Predictions of a model fitted to DFT (not calculations).

amorphous Ge25Si6Se57Te12 by ML-DFT-HSE06 (remark: a learned potential made the glass) -> estimated band gap excluding tail states 2.05 eV